Learned estimates of DFT results for real and hypothetical materials (not calculations)

amorphous Ti67Al33 oxide by ML-r2SCAN with HSE06's shift (remark: a learned potential made the glass; this method failed a lab check) -> n(633 nm) 2.202
a-(K2O)0.399(TiO2)0.601 by ML-r2SCAN with HSE06's shift (remark: a learned potential made the glass; this method failed a lab check) -> n(633 nm) 1.824
a-Al0.6Si0.4O1.366N0.222 by ML-r2SCAN with HSE06's shift (remark: a learned potential made the glass; this method failed a lab check) -> n(633 nm) 1.670
amorphous Ni67Ti33 oxide by ML-r2SCAN with HSE06's shift (remark: a learned potential made the glass; this method failed a lab check) -> n(633 nm) 2.160
a-Si62H38 (ρ = 2.053 g/cm³) by ML-r2SCAN with HSE06's shift (remark: a learned potential made the glass; this method failed a lab check) -> n(633 nm) 3.45
amorphous Si57N21C22 at 2.666 g/cm³ by ML-r2SCAN with HSE06's shift (remark: a learned potential made the glass; this method failed a lab check) -> n(633 nm) 3.05
a-(Ga2O3)0.307(GeO2)0.431(SiO2)0.261 by ML-r2SCAN with HSE06's shift (remark: a learned potential made the glass; this method failed a lab check) -> n(633 nm) 1.715
amorphous Zn35Hf27Sn22Ge16 oxide by ML-r2SCAN with HSE06's shift (remark: a learned potential made the glass; this method failed a lab check) -> n(633 nm) 1.992
amorphous Zn58Sn27La15 oxide by ML-r2SCAN with HSE06's shift (remark: a learned potential made the glass; this method failed a lab check) -> n(633 nm) 2.058
a-(HfO2)0.625(TeO2)0.25(Bi2O3)0.042(BaO)0.083 by ML-r2SCAN with HSE06's shift (remark: a learned potential made the glass; this method failed a lab check) -> n(633 nm) 2.069
a-Ta0.42Y0.35Al0.15Zr0.08O1.193N0.511 by ML-r2SCAN with HSE06's shift (remark: a learned potential made the glass; this method failed a lab check) -> n(633 nm) 2.236
amorphous Si44Sr33Ge23 oxide by ML-r2SCAN with HSE06's shift (remark: a learned potential made the glass; this method failed a lab check) -> n(633 nm) 1.632